Surrogate-model predictions

baddeleyite-type hafnium(IV) oxide, (Mg_Hf + Be_Hf) complex | ML-predicted DFT-HSE06 | complex binding energy (positive if bound) for (Be_Hf–Mg_Hf)′ from Be_Hf′ + Mg_Hf^{×} 1.45 eV
hexagonal La2O3 (P-3m1), Te on O's site next to a vacancy of La | estimated DFT-HSE06 | complex binding energy (positive if bound) for (Te_O–V_La)′ from Te_O^{••} + V_La′′′ 3.19 eV
rutile GeO2 (P42/mnm), In on Ge's site next to a vacancy of O | ML-DFT-HSE06 | complex binding energy (positive if bound) for neutral pair from neutral constituents 3.1 eV
BN (F-43m), Mg on B's site next to interstitial C | estimated DFT-HSE06 | complex binding energy (positive if bound) for (Mg_B–C_i)′′ from Mg_B′ + C_i′ 0.44 eV
monoclinic zirconium(IV) oxide, (O_i + Ga_Zr) complex | surrogate DFT-HSE06 | complex binding energy (positive if bound) for neutral pair from neutral constituents 1.12 eV
diamond cubic Si (Fd-3m), Bi on Si's site next to Ti on Si's site | surrogate DFT-HSE06 | complex binding energy (positive if bound) for Fermi level in the middle of the gap 0.21 eV
zinc-blende GaAs (F-43m), Na on Ga's site next to Zn on Ga's site | estimated DFT-HSE06 | complex binding energy (positive if bound) for (Na_Ga–Zn_Ga)′′′ from Na_Ga′′ + Zn_Ga′ -0.59 eV
indium gallium zinc oxide (P2/m, no. 10), (W_Ga + Ag_In) complex, alloy with ordered site occupancy | ML-estimated DFT-HSE06 | complex binding energy (positive if bound) for (Ag_In–W_Ga)^{••} from Ag_In′ + W_Ga^{•••} 1.11 eV
3C-carborundum, (Sc_Si + B_C) complex | ML-estimated DFT-HSE06 | complex binding energy (positive if bound) for Fermi level at the conduction band minimum -0.89 eV
cubic scandium sesquioxide (Ia-3, no. 206), (Cu_i + Zr_Sc) complex | estimated DFT-HSE06 | complex binding energy (positive if bound) for (Zr_Sc–Cu_i)′ from Zr_Sc^{×} + Cu_i′ 0.64 eV
alpha-gallium mononitride, (Cu_i + C_i) complex | estimated DFT-HSE06 | complex binding energy (positive if bound) for neutral pair from neutral constituents 1.86 eV
zinc-blende SiGe, (Sc_Ge + P_Ge) complex, alloy with ordered site occupancy | ML-DFT-HSE06 | complex binding energy (positive if bound) for (P_Ge–Sc_Ge)^{×} from P_Ge^{•} + Sc_Ge′ 0.46 eV
c-diindium trioxide, (Fe_i + C_In) complex | surrogate DFT-HSE06 | complex binding energy (positive if bound) for Fermi level in the middle of the gap 0.93 eV
tetragonal strontium titanium trioxide, (V_Ti + B_Ti) complex | ML-estimated DFT-HSE06 | complex binding energy (positive if bound) for neutral pair from neutral constituents 0.71 eV
hafnium zirconate (Pc, no. 7), (Ga_Zr + Ag_Hf) complex, alloy with ordered site occupancy | ML-predicted DFT-HSE06 | complex binding energy (positive if bound) for (Ag_Hf–Ga_Zr)′′′ from Ag_Hf′′ + Ga_Zr′ 0.08 eV
sinoite (disilicon dinitride oxide), (P_N + Ni_Si) complex | surrogate DFT-HSE06 | complex binding energy (positive if bound) for (Ni_Si–P_N)^{•} from Ni_Si^{×} + P_N^{•} 2.99 eV
2H-tungsten(IV) sulfide, (O_i + O_i) complex | ML-predicted DFT-HSE06 | complex binding energy (positive if bound) for Fermi level in the middle of the gap 0.57 eV
zinc-blende indium monophosphide, (Ni_i + Na_In) complex | ML-estimated DFT-HSE06 | complex binding energy (positive if bound) for (Na_In–Ni_i)′ from Na_In′′ + Ni_i^{•} 1.14 eV
theta-Al2O3 (C2/m), Ga on Al's site next to Ge on Al's site | ML-estimated DFT-HSE06 | complex binding energy (positive if bound) for neutral pair from neutral constituents -0.01 eV
rutile tin(IV) oxide (P4_2/mnm, no. 136), (Li_i + Ge_Sn) complex | ML-DFT-HSE06 | complex binding energy (positive if bound) for (Ge_Sn–Li_i)^{•} from Ge_Sn^{×} + Li_i^{•} 0.18 eV
diamond-cubic germanium (Fd-3m, no. 227), (Ni_i + Mo_Ge) complex | surrogate DFT-HSE06 | complex binding energy (positive if bound) for (Mo_Ge–Ni_i)^{×} from Mo_Ge^{×} + Ni_i^{×} 0.22 eV
zinc-blende GaSb (F-43m), Ag on Ga's site next to Ga on Sb's site | ML-estimated DFT-HSE06 | complex binding energy (positive if bound) for neutral pair from neutral constituents 0.8 eV
zinc-blende ZnSe (F-43m), vacancy of Zn next to interstitial C | ML-DFT-HSE06 | complex binding energy (positive if bound) for neutral pair from neutral constituents 2.91 eV
beta-trisilicon tetranitride, (Br_N + Ba_Si) complex | ML-DFT-HSE06 | complex binding energy (positive if bound) for (Ba_Si–Br_N)^{×} from Ba_Si′′ + Br_N^{••} 3.46 eV